Read every value below as a machine-learned estimate of what the stated method would give, not as a calculation or measurement. Some random noise has been added.

For the H_i defect placed at the Ru-on-Si(111) interface (remark: an idealized interface), the ML-estimated r2SCAN interface segregation energy (lowest-energy interface site minus semiconductor bulk site) is -1.3 eV.
For a system consisting of Ga on a host lattice site at the interface that Si(001) forms with Hf4CuSi4 (relaxed from COD 7213544) (remark: an idealized interface), the ML-estimated r2SCAN segregation energy (energy change on moving the dopant from inside the semiconductor to its most stable interface site) is -1.2 eV.
The ML-estimated r2SCAN value of the dopant segregation energy for the Ti2AlN (MAX phase)/Si(001) interface with S at an interstitial site (remark: an idealized interface) is -1.7 eV.
The short answer is that the ML-estimated r2SCAN segregation energy (dopant energy at the best interface site minus that inside the semiconductor) for the Fe3Si (D03)/Si(111) interface with the Pt_i defect (remark: an idealized interface) is about -2.6 eV.
For reference, the ML-estimated r2SCAN segregation energy per atom (most stable interface position minus a position inside the semiconductor) for Pt at an interstitial site at the interface that Si(001) forms with amorphous Sc0.8Y0.2O1.5 (remark: an idealized interface; a learned potential made the glass) is about -1.2 eV.
The ML-estimated r2SCAN number for the segregation energy (negative when the best interface site is more stable than a site inside the semiconductor) of the WSi2/Ge(001) interface with one Te atom in place of a host Ge atom (remark: an idealized interface) is -2.26 eV.
